# Neural-network predictions for materials that may not exist

[an ML model of a dielectric-dependent hybrid with spin–orbit coupling] BiLuO₃/Pb₀.₅Ba₀.₅ZrO₃ on PrScO₃(001) (remark: this method failed a lab check): conduction band offset Ec(Ba₀.₅Pb₀.₅ZrO₃) − Ec(BiLuO₃) = 0.07 eV
[an ML model of a dielectric-dependent hybrid with spin–orbit coupling] β-Al₀.₅In₀.₂₅Ga₁.₂₅O₃/β-Ga₁.₅Al₀.₅O₃ on β-Al₀.₂₅Ga₁.₇₅O₃(010) (remark: this method failed a lab check): conduction band offset Ec(β-Al₀.₅Ga₁.₅O₃) − Ec(β-Al₀.₅In₀.₂₅Ga₁.₂₅O₃) = 0.28 eV